{"formula": "orthorhombic CrV8", "sg": "#17", "xc": "ML-r2SCAN meta-GGA", "predicted band gap [eV]": 0.00}
{"formula": "orthorhombic Ag2GeS2Se (310) surface", "sg": "#36", "case": "from the bulk band edges", "xc": "ML-r²SCAN+rVV10", "ionization potential [eV]": 5.79}
{"formula": "hexagonal Sr2NO6H3", "sg": "#189", "xc": "ML-r²SCAN, quasi-harmonic to first order", "mean linear thermal expansion at 300 K by r2SCAN [10⁻⁶/K]": 23.3}
{"formula": "rhombohedral ordered GeTe0.75Se0.25", "sg": "#160", "case": "Se-on-Te antisite defect (Se(Te)), under the most favorable growth conditions for the defect", "xc": "ML-r²SCAN+rVV10 with HSE06 band edges", "remark": "further charges may be stable", "formation energy with Fermi level in mid gap [eV]": 0.09}
{"formula": "Zr3AlB8", "sg": "P6/mmm", "xc": "ML-r2SCAN meta-GGA", "energy of formation [eV per atom]": -0.77}
{"formula": "Ni(111)–1L InSe interface", "xc": "ML-r²SCAN+rVV10 with HSE06 band edges", "remark": "this method failed a lab check", "electron barrier [eV]": 0.35}
{"formula": "melt-quenched amorphous Al0.51Li0.49O0.464N0.364", "xc": "ML-r²SCAN+rVV10", "remark": "a learned potential made the glass", "formation energy [eV/atom]": -2.10}
{"formula": "tetragonal Pt2FeHf (301) surface", "sg": "#139", "xc": "ML-r2SCAN meta-GGA", "work function [eV]": 4.32}